{"compound": "ScBe3As3", "space_group": "R-3, no. 148", "system": "Cr replacing Sc", "method": "ML-DD-RSH-CAM", "remark": "further charges may be stable", "transition level above valence band (0/-1) [eV]": 0.24}
{"compound": "LaZrSi", "space_group": "I4/mmm, no. 139", "system": "neutral missing Si atom, Si-rich growth conditions", "method": "ML-r²SCAN", "formation energy [eV]": 3.15}